Estimates, from a fitted model

# ML-estimated bulk modulus B [GPa]; ML-estimated point of fusion [K]; ML-estimated Debye temperature [K]
rhombohedral Ba3Mo0.8W0.2NbO8.5 (R-3m), 76 1721 330
MnPCs2, 15.9 916 130
KCaF3, 50 1409 420
YRh4As12, 129 1429 350
Sc2VGa4, 101 1454 400
cubic LiCa2O4 (Fd-3m), 84 1440 480
Fe3O, 146 1360 330
HoCeO3, 145 2534 380
MnH7Te2NCl2O2, 21.2 564 220
tetragonal Fe2.39Ni0.61P (I-4), 167 1300 410
Fe2Sn3, 102 1077 290
hafnium monoxide (HfO), 226 2887 420
Zn0.9Cd0.1P2O6, 75 1122 490
Ba8EuTa4AlO21, 108 2121 340
CeMnO3, 138 2020 430
H10RuN10, 14.7 386 310